NiCO<sub>3</sub> (No. 148) by ML-r2SCAN+U -> electron effective mass 14.8 m_e
NbCu<sub>2</sub>O<sub>4</sub>F (No. 28) by ML-r2SCAN meta-GGA -> electron effective mass 4.4 m_e
AgScBaSe<sub>3</sub> (No. 11) by ML-r2SCAN meta-GGA -> electron effective mass 0.59 m_e
TiCdS<sub>3</sub> (No. 36) by ML-r2SCAN meta-GGA -> electron effective mass 1.17 m_e